Estimates from a network trained on simulations for real and hypothetical materials

With ML-r2SCAN+rVV10 with HSE06 band edges, we obtain for a LaZn5(11-21) (P6/mmm)/AgSbF6(100) (Ia-3) Schottky contact (remark: this method failed a lab check) an electron barrier height of -0.01 eV.
With ML-r2SCAN+rVV10 with HSE06 band edges, we obtain for Pm-3m LuPd(110) on F-43m BeTe(100) (remark: this method failed a lab check) an electron barrier height of 1.45 eV.
With ML-r2SCAN+rVV10 with HSE06 band edges, we obtain for a ZrSi2(021) (Cmcm)/AlGaAs2(112) (P-4m2) [zincblende (110)] Schottky contact (remark: this method failed a lab check) an electron barrier height of 0.68 eV.
With ML-r2SCAN+rVV10 with HSE06 band edges, we obtain for a TiSb2(110) (I4/mcm)/GaN(0001)A (P63mc) Schottky contact, lattice match 2 (remark: this method failed a lab check) an electron barrier height of 0.87 eV.
With ML-r2SCAN+rVV10 with HSE06 band edges, we obtain for a HoHg(110) (Pm-3m)/CuSbS2(001) (Pnma) Schottky contact (remark: this method failed a lab check; 4f levels left out) an electron barrier height of 0.56 eV.
Calculations on an Ag(110) (Fm-3m)/BiAlO3(11-20) (R3c) Schottky contact with ML-r2SCAN+rVV10 with HSE06 band edges (remark: this method failed a lab check) yield an electron barrier height of 0.87 eV.
Calculations on a LuIr2(111) (Fd-3m)/CdAs2(100) (I4122) Schottky contact with ML-r2SCAN+rVV10 with HSE06 band edges (remark: this method failed a lab check) yield an electron barrier height of 0.13 eV.
Calculations on an YH2(111) (Fm-3m)/SrV2O6(100) (Pnma) Schottky contact with ML-r2SCAN+rVV10 with HSE06 band edges (remark: this method failed a lab check) yield an electron barrier height of 0.55 eV.